Estimated by a model fitted to DFT

[estimated r2SCAN+rVV10] CuGaSe2(101) [I-42d] on AlAs(110) [F-43m]: work of separation = 0.69 J/m²
[estimated r2SCAN+rVV10] AlB2(0001) [P6/mmm] on YSi2(11-20) [P6/mmm]: work of separation = 1.76 J/m²
[estimated r2SCAN+rVV10] IrO2(110) [P42/mnm] on HfO2(100) [Pca21] (remark: this method failed a lab check: work of separation): work of separation = 2.22 J/m²
[estimated r2SCAN+rVV10] Pm-3m HoTl(100) on P-62m Pd2Si(11-21): work of separation = 3.18 J/m²
[estimated r2SCAN+rVV10] K2PtS2(001) [Immm] on MoTe2(0001) [P63/mmc]: work of separation = 0.29 J/m²
[estimated r2SCAN+rVV10] RuB2(001) [Pmmn] on Bi2MoO6(100) [Pca21] (remark: this method failed a lab check: work of separation): work of separation = 1.79 J/m²
[estimated r2SCAN+rVV10] Pt(001)/TiSi2(111) (C49 type) interface (remark: this method has passed no lab check, and failed one on pairs that react): work of separation = 4.58 J/m²
[estimated r2SCAN+rVV10] R-3c RhF3(01-12) on Cmc21 Si2N2O(110): work of separation = 2.31 J/m²
[estimated r2SCAN+rVV10] GaP(100) [F-43m] on NaMgF3(010) [Pnma]: work of separation = 0.79 J/m²
[estimated r2SCAN+rVV10] Fd-3m Si(100) on Pm-3m K3OI(110): work of separation = 0.39 J/m²
[estimated r2SCAN+rVV10] P-6m2 WC(10-10) on Pm-3m ScPd3(110): work of separation = 3.63 J/m²
[estimated r2SCAN+rVV10] Ti3Al(0001) [P63/mmc] on Bi4Se3(0001) [R-3m]: work of separation = 2.55 J/m²
[estimated r2SCAN+rVV10] C(0001) [P63/mmc] on Be(10-10) [P63/mmc]: work of separation = 0.36 J/m²
[estimated r2SCAN+rVV10] AuI(001) [P42/ncm] on Ba5Ta4O15(0001) [P-3m1]: work of separation = 0.29 J/m²
[estimated r2SCAN+rVV10] Pnnm FeAs2(010) on Immm CsS(010): work of separation = 0.5 J/m²
[estimated r2SCAN+rVV10] Pm-3m LaPd3(111) on P63/mmc NiSb(0001): work of separation = 2.81 J/m²
[estimated r2SCAN+rVV10] P4/mcc NbTe4(111) on Pm-3m TiIr3(111): work of separation = 2.53 J/m²
[estimated r2SCAN+rVV10] I4/mcm Zr2Si(001) on Pnma CaSc2O4(001) (remark: this method failed a lab check: work of separation): work of separation = 2.04 J/m²
[estimated r2SCAN+rVV10] Cmcm DyCl3(001) on P-4m2 InGaP2(001) [zincblende (100)]: work of separation = 0.26 J/m²
[estimated r2SCAN+rVV10] TaB(010) [Cmcm] on LaCu2(0001) [P6/mmm]: work of separation = 4.12 J/m²
[estimated r2SCAN+rVV10] I4/mmm MoSi2(001) on P63/m Ti3Se4(10-10): work of separation = 1.72 J/m²
[estimated r2SCAN+rVV10] Fm-3m HfN(100) on F-43m InAs(110) (remark: this method failed a lab check: work of separation): work of separation = 1.39 J/m²
[estimated r2SCAN+rVV10] Fm-3m TiC(100) on I41md NbP(001): work of separation = 3.28 J/m²
[estimated r2SCAN+rVV10] Cmcm BaPd(111) on R-3m PdCoO2(01-12): work of separation = 1.67 J/m²